CuHf₂O₅ (space group Cmcm), interstitial O, at the defect's most favorable μ limit
functional: ML-r²SCAN with HSE06 band edges
remark: further charges may be stable
formation energy with Fermi level in mid gap: 1.69 eV

CaNiMnO4 (space group P-1)
functional: ML-r²SCAN and HSE06
static dielectric constant: 11.3

Al₃O₃N (space group P4/n), at a temperature of 300 K
functional: ML-r²SCAN
isotopically pure lattice thermal conductivity: 42 W/(m K)

amorphous Si75Y13La12 oxide
functional: ML-r²SCAN
remark: a learned potential made the glass
predicted gap with tail states: 4.60 eV

amorphous HfO₂ with an Ir₃Co metal gate
functional: ML-r²SCAN
remark: a learned potential made the glass
unrelaxed work of separation: 1.97 J/m²

Er₃InS₆ (space group Cmc2₁), at a temperature of 300 K
functional: ML-r²SCAN
isotopically pure lattice thermal conductivity: 2.63 W/(m K)

amorphous Al₂O₃ with a Hf₃Ta metal gate, interfacial oxygen 7 nm⁻²
functional: ML-r²SCAN
remark: a learned potential made the glass; this method failed a lab check
effective work function: 3.46 eV

vanadium (V) (space group Im3̄m), dilute Ru solute
functional: ML-r²SCAN
heat of solution from its element: -1.29 eV